Estimates for ideal, clean interfaces

Pm-3m SrHg(110) on F-43m CdTe(100) by estimated r2SCAN+rVV10 (remark: this method failed a lab check: work of separation) => work of separation W_sep 1.02 J m-2
Re(0001)–PtSi(011) (MnP type) interface by estimated r2SCAN+rVV10 (remark: this method has passed no lab check, and failed one on pairs that react) => work of separation W_sep 3.4 J m-2
Pmmn TaNi3(010) on P2/c GdTaO4(010) by estimated r2SCAN+rVV10 (remark: this method failed a lab check: work of separation) => work of separation W_sep 1.93 J m-2
TaO2(100) (P42/mnm)/AlF3(0001) (R-3c) stack by estimated r2SCAN+rVV10 (remark: this method failed a lab check: work of separation) => work of separation W_sep 1.76 J m-2
Mn3Ga(001) (I4/mmm)/PbTe(110) (Fm-3m) stack by estimated r2SCAN+rVV10 (remark: this method failed a lab check: work of separation) => work of separation W_sep 1.42 J m-2
SrZrO3(010) (Pnma)/BaS(100) (Fm-3m) stack by estimated r2SCAN+rVV10 => work of separation W_sep 0.72 J m-2
P63/mmc Hf3Al3C5(0001) on Pnma NiGe(001) by estimated r2SCAN+rVV10 => work of separation W_sep 2.63 J m-2
Y2C(10-14) (R-3m)/HfZrO4(001) (P21) [ferroelectric hafnia (100)] stack by estimated r2SCAN+rVV10 (remark: this method failed a lab check: work of separation) => work of separation W_sep 2.45 J m-2
TaO2(100) (P42/mnm)/Cr2O3(0001) (R-3c) stack by estimated r2SCAN+rVV10 (remark: this method failed a lab check: work of separation) => work of separation W_sep 0.94 J m-2
Pd20Te7(11-20) (R-3)/Na2O(111) (Fm-3m) stack by estimated r2SCAN+rVV10 (remark: this method failed a lab check: work of separation) => work of separation W_sep 0.74 J m-2
Ir(111)–TaN(10−10) (tungsten carbide structure) interface by estimated r2SCAN+rVV10 (remark: this method has passed no lab check, and failed one on pairs that react) => work of separation W_sep 2.67 J m-2
Cmcm SrSn(010) on R-3m Sb(0001) by estimated r2SCAN+rVV10 => work of separation W_sep 0.67 J m-2
Rh(001)–WSi2(001) (molybdenum disilicide type) interface by estimated r2SCAN+rVV10 (remark: this method has passed no lab check, and failed one on pairs that react) => work of separation W_sep 5.58 J m-2
Mo3Ge(100) (Pm-3n)/ThGe(100) (Fm-3m) stack by estimated r2SCAN+rVV10 => work of separation W_sep 2.71 J m-2
Im-3m Ta(110) on Cmcm ScSi(111) by estimated r2SCAN+rVV10 => work of separation W_sep 3.58 J m-2
Th(110) (Fm-3m)/SrCaGe(100) (Pnma) stack by estimated r2SCAN+rVV10 (remark: this method failed a lab check: work of separation) => work of separation W_sep 1.24 J m-2